# Output of a DFT surrogate for real and hypothetical materials

trigonal In6Sn3Pd3Pt8 [P-3m1, trigonal]
functional: ML-r2SCAN
cohesive energy with spin-orbit coupling: 4.3 eV/atom

MnAg2Ga8 [C2/m]
functional: ML-r2SCAN
cohesive energy with spin-orbit coupling: 2.8 eV/atom

rhombohedral Pd3AlBa8 [R3m, rhombohedral]
functional: ML-r2SCAN+rVV10
cohesive energy with spin-orbit coupling: 3.2 eV/atom

KRbReH2Cl4 [P212121]
functional: ML-r2SCAN+rVV10
cohesive energy with spin-orbit coupling: 3.4 eV/atom

orthorhombic Sm6Sn11HgBi11 [Fmm2, orthorhombic]
functional: ML-r2SCAN+rVV10
cohesive energy with spin-orbit coupling: 3.3 eV/atom

YDyCTe [P-3m1]
functional: ML-r2SCAN
cohesive energy with spin-orbit coupling: 5.5 eV/atom

tetragonal YGa2Au2 [I4/mmm, tetragonal]
functional: ML-r2SCAN
cohesive energy with spin-orbit coupling: 4.0 eV/atom

cubic Ba2Cu7Al [Im-3m, cubic]
functional: ML-r2SCAN
cohesive energy with spin-orbit coupling: 3.5 eV/atom

cubic Zr2Ir6B [Fm-3m, cubic]
functional: ML-r2SCAN
cohesive energy with spin-orbit coupling: 7.0 eV/atom

Sr4Ga3Sn [Pmm2]
functional: ML-r2SCAN
cohesive energy with spin-orbit coupling: 2.9 eV/atom

Ta2MoCo [Pmmm]
functional: ML-r2SCAN
cohesive energy with spin-orbit coupling: 6.5 eV/atom

monoclinic GaSb3S6 [P2_1/m, monoclinic]
functional: ML-r2SCAN+rVV10
cohesive energy with spin-orbit coupling: 3.4 eV/atom